Formula & Symmetry & Functional & Surface energy [J m-2] \\
\hline
(0 1 1)-oriented AlSc$_2$Sn$_2$ surface & Immm, #71 & ML-DFT-r2SCAN & 0.9 \\